(SiO2)0.78(Li2O)0.171(B2O3)0.049 glass by ML-r2SCAN with HSE06's shift (remark: a learned potential made the glass; this method failed a lab check) => predicted Tauc band gap 7.04 eV
BeZn3SiSn3As4P4 in P-1 by ML-r2SCAN+rVV10 => predicted band gap 1.03 eV
InGaP (In content 75%)/In0.6875Ga0.3125As0.3125P0.6875 interface grown on InP(110) by ML-HSE06 with spin–orbit coupling (remark: this method failed a lab check) => conduction-band offset (In0.6875Ga0.3125As0.3125P0.6875 minus In0.75Ga0.25P) -0.09 eV
TiCoPtAl(111) surface in F-43m by ML-r²SCAN => energy of oxygen adsorption with the regularized-restored SCAN (r²SCAN) functional -2.03 eV